A fitted model's guesses for real and hypothetical materials (not calculations)

ML-r2SCAN+rVV10 run on P3221 SiO2(10-10) on Pmc21 InGaN2(100) [wurtzite (11-20)] (remark: this method failed a lab check) finished: work of separation = 2.96 J/m²
ML-r2SCAN+rVV10 run on monoclinic NdS₂(010)/tetragonal InGaP₂(001) [zincblende (100)] stack (remark: this method failed a lab check) finished: work of separation = 0.92 J/m²
ML-r2SCAN+rVV10 run on rhombohedral Bi₂Te₂Se(0001)/monoclinic MgGeO₃(11-1) stack (remark: this method failed a lab check) finished: work of separation = 0.30 J/m²
ML-r2SCAN+rVV10 run on hexagonal BN(0001)/monoclinic Ni₃Sn₄(001) stack (remark: this method failed a lab check) finished: work of separation = 0.39 J/m²
ML-r2SCAN+rVV10 run on Fm-3m CaF2(111) on Pm-3m SrTl(100), fit 2 (remark: this method failed a lab check) finished: work of separation = 0.49 J/m²
ML-r2SCAN+rVV10 run on orthorhombic ThS₂(001)/orthorhombic Ca₃VN₃(100) stack (remark: this method failed a lab check) finished: work of separation = 1.35 J/m²
ML-r2SCAN+rVV10 run on B2 VTc(110)/β-BeO₂H₂(011) stack (remark: this method failed a lab check) finished: work of separation = 1.10 J/m²
ML-r2SCAN+rVV10 run on CsCl-type HoHg(110)/orthorhombic Ir₂Si(001) stack (remark: this method failed a lab check) finished: work of separation = 3.72 J/m²
ML-r2SCAN+rVV10 run on rhombohedral Al₂O₃(01-12)/tetragonal Ba₃In₂O₆(001) stack (remark: this method failed a lab check) finished: work of separation = 1.61 J/m²
ML-r2SCAN+rVV10 run on B2 YAg(100)/cubic Ni₃Ge(111) stack (remark: this method failed a lab check) finished: work of separation = 3.32 J/m²
ML-r2SCAN+rVV10 run on R-3m CuAlO2(01-12) on P42/mnm SnO2(100) (remark: this method failed a lab check) finished: work of separation = 1.44 J/m²
ML-r2SCAN+rVV10 run on tetragonal MgF₂(100)/cubic HfN(100) stack (remark: this method failed a lab check) finished: work of separation = 1.14 J/m²
ML-r2SCAN+rVV10 run on Fm-3m KCl(100) on R3m MoS2(0001) (remark: this method failed a lab check) finished: work of separation = 0.23 J/m²
ML-r2SCAN+rVV10 run on R3c LiTaO3(11-20) on R-3m GeSb2Te4(0001) (remark: this method failed a lab check) finished: work of separation = 0.29 J/m²
ML-r2SCAN+rVV10 run on fcc Pt(111)/tetragonal Zr₃GeO₈(001) stack (remark: this method failed a lab check) finished: work of separation = 1.28 J/m²
ML-r2SCAN+rVV10 run on P-3m1 BaMg2As2(0001) on Fm-3m CoSi2(111) (remark: this method failed a lab check) finished: work of separation = 1.47 J/m²
ML-r2SCAN+rVV10 run on tetragonal NbAs(001)/monoclinic TaSb₂(20-1) stack (remark: this method failed a lab check) finished: work of separation = 3.12 J/m²
ML-r2SCAN+rVV10 run on Pm-3m LaZn(110) on I4/mcm CuAl2(110) (remark: this method failed a lab check) finished: work of separation = 2.36 J/m²
ML-r2SCAN+rVV10 run on trigonal BeF₂(10-11)/rhombohedral LaAlO₃(10-14) stack (remark: this method failed a lab check) finished: work of separation = 1.70 J/m²
ML-r2SCAN+rVV10 run on tetragonal Ti₅Se₄(110)/cubic TbHg(100) stack (remark: this method failed a lab check) finished: work of separation = 1.85 J/m²
ML-r2SCAN+rVV10 run on rhombohedral KNdS₂(0001)/pyrite-type CuS₂(100) stack (remark: this method failed a lab check) finished: work of separation = 0.38 J/m²
ML-r2SCAN+rVV10 run on cubic FeCo(110)/orthorhombic AuSn₄(001) stack (remark: this method failed a lab check) finished: work of separation = 2.39 J/m²
ML-r2SCAN+rVV10 run on Pm-3m Sr3SnO(100) on Fm-3m PmPo(100) (remark: this method failed a lab check) finished: work of separation = 1.00 J/m²
ML-r2SCAN+rVV10 run on cubic RuAl(100)/hexagonal MoTe₂(0001) stack, coincidence cell 2 (remark: this method failed a lab check) finished: work of separation = 2.19 J/m²
ML-r2SCAN+rVV10 run on hexagonal Nb₃S₄(10-10)/rhombohedral Ti₂O₃(01-12) stack (remark: this method failed a lab check) finished: work of separation = 1.61 J/m²
ML-r2SCAN+rVV10 run on monoclinic Y₂SiO₅(20-1)/cubic Rb₂TeCl₆(111) stack (remark: this method failed a lab check) finished: work of separation = 0.53 J/m²
ML-r2SCAN+rVV10 run on Cc Ga2Se3(010) on Fd-3m Ge(111) (remark: this method failed a lab check) finished: work of separation = 1.13 J/m²
ML-r2SCAN+rVV10 run on tetragonal Ba₃In₂O₆(001)/cubic V₃Si(110) stack (remark: this method failed a lab check) finished: work of separation = 2.70 J/m²
ML-r2SCAN+rVV10 run on P63/mmc Tm(10-10) on Pnma PtSi(011) (remark: this method failed a lab check) finished: work of separation = 3.66 J/m²
ML-r2SCAN+rVV10 run on cubic TiN(100)/hexagonal Ru(10-11) stack (remark: this method failed a lab check) finished: work of separation = 3.11 J/m²
ML-r2SCAN+rVV10 run on P63/mmc Pm(0001) on Fm-3m KI(100) (remark: this method failed a lab check) finished: work of separation = 0.42 J/m²
ML-r2SCAN+rVV10 run on cubic ZnGa₂O₄(100)/orthorhombic CsPbBr₃(010) stack (remark: this method failed a lab check) finished: work of separation = 1.13 J/m²